All values below are estimates from a machine-learned model of what the named method would give, not calculations or measurements. Some random noise has been added.

Applied to Si on a host lattice site at the Ge(110) face beneath a layer of Mo3Si (remark: an idealized interface), ML-DFT-r2SCAN gives the interfacial dopant segregation energy as -0.3 eV.
For the segregation energy (best interface site versus semiconductor bulk, negative values favour pile-up) for Zr0.9Al0.1O1.95 on Si(100) with an interstitial C atom at the interface (remark: an idealized interface; a learned potential made the glass), the ML-DFT-r2SCAN value is about -1.21 eV.
Note on Te occupying one Si site at the interface that Si(100) forms with BaSi6 (remark: an idealized interface): segregation energy with ML-DFT-r2SCAN is about -3.2 eV.
Based on ML-DFT-r2SCAN, the minimum segregation energy (interface minus semiconductor interior, at the most favourable site) for the N-on-Ge substitution at the plane of contact between V5Si3 (relaxed from COD 1539602) and Ge(100) (remark: an idealized interface) is estimated at -3.95 eV.
With exchange and correlation described by ML-DFT-r2SCAN, the interfacial dopant segregation energy for interstitial Cu in the interfacial region of TiAl (L10)/SiGe(100) (remark: an idealized interface) is -2.46 eV.
We consider interstitial O at the Ge(100) face beneath a layer of TixZr1−xO2 (x = 0.8) (remark: an idealized interface; a learned potential made the glass), for which the ML-DFT-r2SCAN segregation energy (final minus initial energy as the dopant leaves the semiconductor interior for the best interface site) is about -1.1 eV.
The table lists the ML-DFT-r2SCAN minimum segregation energy (interface minus semiconductor interior, at the most favourable site) for substitutional Si placed at the ZrGe2 (C49)-on-Ge(111) interface (remark: an idealized interface) as -0.1 eV.
In this work, the best-site segregation energy (interface minus semiconductor interior) for the Zr interstitial in the interfacial region of Zr2Rh (relaxed from COD 1524522)/Ge(111) (remark: an idealized interface) at the ML-DFT-r2SCAN level is -3.6 eV.
Based on ML-DFT-r2SCAN, the solute segregation energy (energy with the dopant at its preferred interface site less that with it in the semiconductor) for an interface between Ni3B and Si(110) containing Ag at an interstitial site (remark: an idealized interface) is estimated at -2.8 eV.
In the case of an extra Zn atom between lattice sites at the interface of Si(110) with an overlayer of Cr3Si (remark: an idealized interface), the solute segregation energy (energy with the dopant at its preferred interface site less that with it in the semiconductor) from ML-DFT-r2SCAN is -2.0 eV.
For Y3Au2 on SiGe(100) with the Cr interstitial at the interface (remark: an idealized interface), the segregation energy per atom (most stable interface position minus a position inside the semiconductor) expected from ML-DFT-r2SCAN is -1.28 eV.
The ML-DFT-r2SCAN prediction for the bulk-to-interface segregation energy of an interstitial vanadium atom at the boundary between SiGe(110) and a film of Nb3Ge (remark: an idealized interface) is about -2.2 eV.
Density functional theory with ML-DFT-r2SCAN puts the segregation energy per atom (most stable interface position minus a position inside the semiconductor) for one Sb atom in place of a host Si atom in the interfacial region of FeB4/Si(110) (remark: an idealized interface) at -0.9 eV.
The ML-DFT-r2SCAN prediction for the segregation energy per atom (most stable interface position minus a position inside the semiconductor) of Ta2Ni (relaxed from COD 1524530) on Si(100) with vanadium at an interstitial site at the interface (remark: an idealized interface) is -1.6 eV.
For substitutional Bi at the buried interface of Pt2Ge-covered Si(100) (remark: an idealized interface), the segregation energy per atom (most stable interface position minus a position inside the semiconductor) at the ML-DFT-r2SCAN level of theory is -1.48 eV.
